fwiw the ML-estimated Poisson's ratio of TaGe is 0.32
fwiw the ML-estimated Poisson's ratio of Lu3Si2 is 0.20